Estimated by a model fitted to DFT

YPd$_3$(111)/TaIr$_3$(111) | surrogate r²SCAN+rVV10 | work of separation per unit area: 4.57 J/m²
Pm-3m TlBr(110) on Fm-3m CaF2(110) | surrogate r²SCAN+rVV10 | work of separation per unit area: 0.72 J/m²
film of Rh(111) on B-terminated AlB$_2$(0001) | surrogate r²SCAN+rVV10 (remark: this method has passed no lab check, and failed one on pairs that react) | interface separation energy: 4.31 J/m²
Fm-3m GeTe(100) on R-3m TlBiTe2(10-14) | surrogate r²SCAN+rVV10 | work of separation per unit area: 0.5 J/m²
SnF$_3$(100)/cubic SrZrO$_3$(100) | surrogate r²SCAN+rVV10 | work of separation per unit area: 1.65 J/m²
Pnma NiSi(001) on Fm-3m Ni(100) | surrogate r²SCAN+rVV10 | work of separation per unit area: 4.16 J/m²
Fe(110)/TeO$_2$(101) | surrogate r²SCAN+rVV10 (remark: this method failed a lab check: work of separation) | work of separation per unit area: 2.2 J/m²
Ti$_3$AlC$_2$(0001)/LaRh$_2$(100) | surrogate r²SCAN+rVV10 | work of separation per unit area: 4.01 J/m²
SrSn(010)/Ru$_7$B$_3$(10$\bar{1}$0) | surrogate r²SCAN+rVV10 | work of separation per unit area: 2.37 J/m²
I4/mmm Hf3Te2(001) on P-3m1 Sb2Te(0001) | surrogate r²SCAN+rVV10 | work of separation per unit area: 0.33 J/m²
NdMg$_2$(110)/LiZn(110) | surrogate r²SCAN+rVV10 | work of separation per unit area: 1.77 J/m²
film of Nb(110) on RuO$_2$(100) | surrogate r²SCAN+rVV10 (remark: this method has passed no lab check, and failed one on pairs that react) | interface separation energy: 4.9 J/m²
MoP(10$\bar{1}$1)/TiGe$_2$(001) | surrogate r²SCAN+rVV10 | work of separation per unit area: 3.53 J/m²
Cu$_2$ZnGeTe$_4$(001)/PbF$_4$(001) | surrogate r²SCAN+rVV10 | work of separation per unit area: 1.84 J/m²
Pt3Sn(111) on ZrSi(210) (FeB structure) | surrogate r²SCAN+rVV10 (remark: this method has passed no lab check, and failed one on pairs that react) | interface separation energy: 3.4 J/m²
P63/mcm Zr5Si3(10-10) on P63/mmc Mg(0001) | surrogate r²SCAN+rVV10 | work of separation per unit area: 2.31 J/m²